# Properties predicted by machine learning for real and hypothetical materials

formula; functional; interface energy [J/m²]
titanium aluminum carbide 312/cadmium telluride (110) Schottky contact; ML-DFT (r2SCAN); -0.5
IrGa/cadmium selenide (0001) Schottky contact; ML-DFT (r2SCAN); 0.7
yttrium dicarbide/silicon(001) Schottky contact, with As segregation; ML-DFT (r2SCAN); 0.2
Hf3Si2/AlGaAs2(001) Schottky contact; ML-DFT (r2SCAN); 0.6
Cu on CdS(000-1); ML-DFT (r2SCAN); 0.8
NbAu2/indium arsenide (110) Schottky contact; ML-DFT (r2SCAN); 1.0
TiPt3/AlGaSb2(110) Schottky contact; ML-DFT (r2SCAN); 0.2
tantalum ditelluride/6H-SiC(0001) Schottky contact; ML-DFT (r2SCAN); 1.7
NbB2 on O-terminated diamond(111); ML-DFT (r2SCAN); -4.7
Er on SiGe(001); ML-DFT (r2SCAN); -2.5
iridium monosilicide/gallium antimonide (001) Schottky contact; ML-DFT (r2SCAN); 1.1
nickel arsenide/Ga2AsP(001) Schottky contact; ML-DFT (r2SCAN); 1.0
V3Sn/Cd2SeTe(110) Schottky contact; ML-DFT (r2SCAN); 0.9
Sc on β-Ga2O3(001); ML-DFT (r2SCAN); -6.6
WB2 on InAlP2(110); ML-DFT (r2SCAN); 1.7
diruthenium phosphide/zinc oxide (000-1) Schottky contact; ML-DFT (r2SCAN); 1.3